Estimates from a network trained on simulations for known or invented materials (not calculations)

Calculations on a Hf3Si2 contact to ZnSe(001) with ML-r2SCAN meta-GGA yield an interface energy of 0.3 J/m2.
With ML-r2SCAN meta-GGA, we obtain for a GdSi contact to ZnTe(110) an interface energy of -0.3 J/m2.
With ML-r2SCAN meta-GGA, we obtain for a LaTe contact to CdS(0001) an interface energy of -1.1 J/m2.
With ML-r2SCAN meta-GGA, we obtain for an Y3Au2 contact to In2AsP(110) an interface energy of -1.6 J/m2.
With ML-r2SCAN meta-GGA, we obtain for a Ti2Pd contact to ZnS(001) an interface energy of -0.1 J/m2.
Calculations on an ErPt2 contact to Ga2AsP(110) with ML-r2SCAN meta-GGA yield an interface energy of 0.5 J/m2.
With ML-r2SCAN meta-GGA, we obtain for a Ni3Sb contact to H-terminated diamond(111) an interface energy of -0.1 J/m2.
With ML-r2SCAN meta-GGA, we obtain for an AuSn contact to Ge(110) an interface energy of 0.6 J/m2.
Calculations on YRh5 on 4H-SiC(000-1) with ML-r2SCAN meta-GGA yield an interface energy of -0.5 J/m2.
Calculations on a SrGe contact to c-BN(001) with ML-r2SCAN meta-GGA yield an interface energy of 3.8 J/m2.
With ML-r2SCAN meta-GGA, we obtain for a FeB4 contact to CdZnTe2(001) an interface energy of 1.9 J/m2.
With ML-r2SCAN meta-GGA, we obtain for a ScNi contact to Si(001) an interface energy of -0.6 J/m2.
With ML-r2SCAN meta-GGA, we obtain for a ZrB2 contact to CdTe(001) an interface energy of 1.6 J/m2.
With ML-r2SCAN meta-GGA, we obtain for a Ti contact to 4H-SiC(000-1) an interface energy of -1.5 J/m2.
Calculations on an In contact to BP(001) with ML-r2SCAN meta-GGA yield an interface energy of 0.8 J/m2.
With ML-r2SCAN meta-GGA, we obtain for NbN on Si(001), with segregated W an interface energy of 0.6 J/m2.